Surrogate-model predictions

Crystal	Functional	Remark	Work of separation [J/m²]
P63/mmc Sr(10-11) on P63/mmc Mg(10-10)	ML-predicted r2SCAN+rVV10	-	1.09
PdTe (101̄0)/MgCu₂ (110)	ML-predicted r2SCAN+rVV10	-	1.81
Ca₃SnO (110)/cubic GeTe (110)	ML-predicted r2SCAN+rVV10	-	1.14
P-3m1 ZrTe2(0001) on Pnma PdSi(101)	ML-predicted r2SCAN+rVV10	-	0.83
Gd₂BiO₂ (101)/LiPb (101̄1)	ML-predicted r2SCAN+rVV10	-	1.13
Pm-3n W(110) on F-43m GaSb(110)	ML-predicted r2SCAN+rVV10	this method failed a lab check: work of separation	2.63
P-3m1 ZrTe2(0001) on Cmcm TiSi2(021)	ML-predicted r2SCAN+rVV10	-	0.46
CoAl (110)/ScTaO₄ (010)	ML-predicted r2SCAN+rVV10	this method failed a lab check: work of separation	0.94